Rough figures, taken from calculations and perturbed at random.

For diffusion of interstitial W in orthorhombic Si2N2O (q=+2, unpaired electrons: 2) (remark: If the spin changes on the way, to 4 unpaired electrons, the barrier in r2SCAN could be as low as 0.76 eV; If the spin changes on the way, to 4 unpaired electrons, the barrier in HSE06 could be as low as 0.77 eV), the migration barrier along [0 0 1] expected from approximate DFT-HSE06 is 0.4 eV.
At the approximate DFT-HSE06 level, the trap depth E_c − E_t (2+/+) for Si on Hf's site next to Ta on Hf's site in monoclinic HfO2 (P21/c) is 4.87 eV.
The approximate DFT-r2SCAN functional places the E_mig for 3D diffusion for diffusion of interstitial H in bcc W at about 0.4 eV.
The barrier to migration along the (0 0 1) plane for diffusion of interstitial Sn in rhombohedral YOF (q=+4) (remark: The r2SCAN search in the smaller supercell gave a path whose top lies 0.7 eV above this path's highest saddle in that same cell; In r2SCAN a form with the displaced host atom further from the guest, or the host further rearranged, lies up to 0.1 eV below the lowest compact form; In r2SCAN the search met a form with two or more host atoms on other elements' sites, 3.7 eV under the path's top; The r2SCAN search in 96 sites also met a path whose top is at only about 2.3 eV; The lowest form's or the saddle's largest moves, in the smaller cell and then in HSE06, add up to over 0.8 Å, so HSE06's value is less sure), according to approximate DFT-r2SCAN, is about 2.40 eV.
The binding energy E_b for neutral defects (positive = bound) obtained with approximate DFT-HSE06 for Si on In's site next to Zn on In's site in zinc-blende InP (F-43m) is about 1.8 eV.
In this work, the impurity segregation energy from the bulk for tin replacing silicon at site 1 (surrounded by 3 Ge and 1 Si) in atomic layer 5 of sample 13 of an amorphous Ti0.50(Si,Ge)0.50 contact on Si0.5Ge0.5 at the approximate r2SCAN (Ansatz, on VASP's structure, spin orbit: False) level is -0.16 eV.
Approximate DFT-r2SCAN predicts the unrelaxed work of adhesion for a crystalline AuRe/amorphous Al2O3 stack, interfacial oxygen 7 nm⁻² (remark: a learned potential made the glass) to be about 2.1 J m⁻².
Going by approximate DFT-r2SCAN, the trap level E_t − E_v (−/2−) for C on Al's site next to Si on Al's site in alpha-Al2O3 (R-3c) (remark: C_Al–Si_Al(-2) has rearranged away from the named sites; the host may rearrange around C_Al–Si_Al(-2)) should be 4.31 eV.
In this work, the E_v(Ge) - E_v(Si) for the interface of Ge on Si(110) at the approximate DFT-HSE06 level is about 0.7 eV.
Question: For TaB2(10-12) on a BaAu2P4(011) substrate (remark: this method failed a lab check: a barrier's change between two metals on one substrate), what is the Φ_Bp in approximate r2SCAN+rVV10 with HSE06 band edges? Answer: about 0.23 eV.
Approximate DFT-HSE06 predicts the binding energy E_b for neutral defects (positive = bound) for S on Si's site next to Se on Si's site in diamond cubic Si (Fd-3m) to be 1.7 eV.
